Surrogate-model predictions (not calculations):

With ML-r2SCAN with hybrid band edges, we obtain for the a-Si₀.₉Hf₀.₁O₂/1L MoSe₂ interface (remark: a learned potential made the glass; this method failed a lab check) a conduction-band offset (insulator minus the semiconductor) of 2.63 eV. Calculations on the (101̄0) NiTi₆Sb₂ surface [No. 189] with an ML model of the study of adsorption in HSE06 (starting from r2SCAN's structures) yield a HSE06 adsorption energy of O of -3.54 eV. With ML-r2SCAN+rVV10, we obtain for amorphous Ta62Y28Zr10 oxide (remark: a learned potential made the glass) a ΔE_f of -3.33 eV per atom. Calculations on melt-quenched amorphous Si₈₀O₂₀ (2.293 g/cc) with ML-r2SCAN+rVV10 (remark: a learned potential made the glass) yield a ΔE_f of -0.52 eV per atom. With ML-r2SCAN, we obtain for a dilute Ge impurity in fcc elemental rhodium a dissolution energy from the elemental solute of -0.80 eV. With ML-r2SCAN, we obtain for Rh₃TbC [No. 221] a bulk resistivity at room temperature of 25.0 micro-ohm cm. With ML-r2SCAN+rVV10, we obtain for the Au(111)/1L WSe₂ junction an energy per unit area to separate the interface into unrelaxed slabs of 0.62 J m-2. With ML-r2SCAN+rVV10, we obtain for CuVTl₃NbSe₇ [No. 6] (T = 300 K) a k_L (no isotope scattering) of 0.35 W m⁻¹ K⁻¹.